Estimated by a model fitted to DFT

| formula | method | remark | work of separation [J/m²] |
|---|---|---|---|
| F-43m AlSb(111)B on R-3 MnTiO3(0001) | ML-estimated r2SCAN+rVV10 | - | 1.41 |
| Fm-3m PaN (100) on P4/nmm CaHCl (001) | ML-estimated r2SCAN+rVV10 | this method failed a lab check: work of separation | 0.61 |
| P6/mmm LaCu2 (0001) on R3m NiS (10-11) | ML-estimated r2SCAN+rVV10 | - | 3.28 |
| P63/mmc Pt2Si3 (0001) on P63mc Ru7B3 (10-10) | ML-estimated r2SCAN+rVV10 | - | 3.98 |